Estimates from a network trained on simulations for real and hypothetical materials (not first-principles results).

Task: estimate the ML-DFT (r2SCAN) result for Sn–Ge–Sb–Se glass (30 at.% Sn, 12 at.% Ge, 22 at.% Sb and 36 at.% Se) (remark: a learned potential made the glass).
Answer: εs 36

Task: estimate the ML-DFT (r2SCAN) result for SiLaON glass (30.6 at.% Si, 6.7 at.% La, 45.1 at.% O and 17.5 at.% N) (remark: a learned potential made the glass).
Answer: εs 9